Machine-learning estimates, not calculations

[ML-predicted r²SCAN+rVV10] Fm-3m Co(110) on Cmcm HfSi2(001): work of separation = 4.33 J/m²